Surrogate-model predictions

| Crystal | Functional | Remark | W<sub>sep</sub> [J/m²] |
|---|---|---|---|
| orthorhombic Mo<sub>2</sub>C(010)/orthorhombic Gd<sub>3</sub>GaO<sub>6</sub>(110) | ML-r2SCAN+rVV10 | this method failed a lab check: work of separation | 1.9 |